Rough figures, taken from calculations and perturbed at random.

In approximate DFT (r2SCAN), the grain boundary segregation free energy associated with Sr in Au at 600 K is -1.27 eV.
Next is Be on Ga's site next to a vacancy of N in wurtzite GaN (P63mc), where approximate DFT (r2SCAN) puts the metastable E(+/0) - E$_{VBM}$ at about 0.1 eV.
In the case of a substitutional In impurity (Ge or Si site) at the Si$_{0.5}$Ge$_{0.5}$-on-Si(110) interface (0.6×10¹⁴ per cm²) (remark: the alloy is an ordered stand-in), the segregation energy relative to bulk silicon from approximate DFT (r2SCAN) is -0.20 eV.
According to approximate DFT (r2SCAN), the energy of segregation per defect for the Σ17(410) Mo GB with O_i at site 1 equals about -3.57 eV.
